Estimated by a model fitted to DFT

Calculations on Fm-3m ScSb(100) on Fm-3m Co2FeAl(110) with estimated r2SCAN+rVV10 yield an ideal work of separation (W<sub>sep</sub>) of 2.16 J m-2.